ML estimates (not simulated directly)

ML-r²SCAN gives Ti2VCoFe2Zn2 (P-4m2) a ratio of bulk to shear moduli (K/G) of 1.75.

ML-r2SCAN+U gives GaZnF3 (Pm-3m) a ratio of bulk to shear moduli (K/G) of 3.15.

ML-r²SCAN predicts that CuSiAsH (R3m) has a ratio of bulk to shear moduli (K/G) of 2.18.

ML-r2SCAN+rVV10 predicts that C6H14ClNO3Zn (P-1) has a ratio of bulk to shear moduli (K/G) of 2.20.

ML-r2SCAN+rVV10 gives Cu6Bi3Au2Se (C2/m) a ratio of bulk to shear moduli (K/G) of 4.39.

ML-r²SCAN gives MgTaO3 (C2/m) a ratio of bulk to shear moduli (K/G) of 2.16.

ML-r2SCAN+rVV10 predicts that NaInNb2Se6 (P-31c) has a ratio of bulk to shear moduli (K/G) of 1.77.

ML-r²SCAN predicts that Ge2Pb6Se3S9 (Cmce) has a ratio of bulk to shear moduli (K/G) of 2.30.

ML-r²SCAN gives Ba2NdGa6B12 (Pmmm) a ratio of bulk to shear moduli (K/G) of 1.242.

ML-r2SCAN+U gives BaMn2V2Mo2O13 (Cmcm) a ratio of bulk to shear moduli (K/G) of 1.95.

ML-r²SCAN gives BaMg2Pd (Cmcm) a ratio of bulk to shear moduli (K/G) of 1.94.

ML-r²SCAN predicts that Ba3YAs3 (P2_13) has a ratio of bulk to shear moduli (K/G) of 1.86.

ML-r²SCAN gives NbCu2Hg2 (I4/mmm) a ratio of bulk to shear moduli (K/G) of 3.96.

ML-r²SCAN gives SrPdMn (P-6m2) a ratio of bulk to shear moduli (K/G) of 2.35.

ML-r²SCAN gives Fe3CoIn3Ge2 (P-62m) a ratio of bulk to shear moduli (K/G) of 2.30.

ML-r²SCAN predicts that Sc2As (Cmcm) has a ratio of bulk to shear moduli (K/G) of 1.55.